Surrogate-model predictions

{"formula": "PdGe(111)/ZrC(100) interface", "xc": "ML-predicted r²SCAN+rVV10", "W_sep [J m-2]": 2}